Machine-learning estimates, not calculations

Calculations on As on Si's site next to interstitial Co in diamond cubic Si (Fd-3m) with ML-hybrid DFT (HSE06) yield a binding energy (positive if they attract) (As_Si(+1) + Co_i(0) + e⁻ → As_Si–Co_i(0)) of 0.22 eV.
Calculations on F on O's site next to interstitial vanadium (V, which isn't a vacancy) in beta-Ga2O3 (C2/m) with estimated hybrid DFT (HSE06) yield a binding energy (positive if they attract) (Fermi level at mid-gap) of -0.76 eV.
Calculations on the Si(C)–C(i) complex in carbon (C) (Fd-3m) with ML-predicted hybrid DFT (HSE06) (remark: shallow levels aren't counted) yield a transition level above valence band (-1/-2) of 4.59 eV.
Calculations on the Zr(In)–V(In) complex in ZB indium monophosphide with surrogate hybrid DFT (HSE06) yield a binding energy (positive if they attract) (between neutral defects) of 1.24 eV.
Calculations on the Y(Zr)–Co(i) complex in monoclinic zirconium oxide with surrogate hybrid DFT (HSE06) (remark: shallow levels aren't counted) yield a transition level below conduction band (+2/+1) of 3.81 eV.
With surrogate hybrid DFT (HSE06), we obtain for the Al(Si)–Ge(Si) complex in 3C-carborundum a binding energy (positive if they attract) (between neutral defects) of -0.05 eV.
With ML-predicted hybrid DFT (HSE06), we obtain for the Cr(i)–K(i) complex in baddeleyite-type hafnium dioxide (remark: shallow levels aren't counted) a transition level above valence band (+2/+1) of 3.46 eV.
With ML-estimated hybrid DFT (HSE06), we obtain for In on Al's site next to Sb on Al's site in theta-Al2O3 (C2/m) a binding energy (positive if they attract) (between neutral defects) of 0.09 eV.
Calculations on the Mg(Zn)–Re(Zn) complex in wurtzite zinc monoxide (P6_3mc) with ML-estimated hybrid DFT (HSE06) yield a binding energy (positive if they attract) (Mg_Zn(0) + Re_Zn(+2) → Mg_Zn–Re_Zn(+2)) of 0.02 eV.
Calculations on the V(Si)–C(i) complex in α-quartz silicon(IV) oxide (P3_221) with ML-predicted hybrid DFT (HSE06) (remark: shallow levels aren't counted) yield a transition level below conduction band (-1/-2) of 2.87 eV.
Calculations on Ba on Ga's site next to Be on Ga's site in wurtzite GaN (P63mc) with surrogate hybrid DFT (HSE06) yield a binding energy (positive if they attract) (Ba_Ga(0) + Be_Ga(-1) → Ba_Ga–Be_Ga(-1)) of 0.98 eV.
Calculations on the Be(La)–Mn(La) complex in rhombohedral lanthanum aluminum oxide with estimated hybrid DFT (HSE06) yield a binding energy (positive if they attract) (Be_La(-1) + Mn_La(-1) → Be_La–Mn_La(-2)) of 0.16 eV.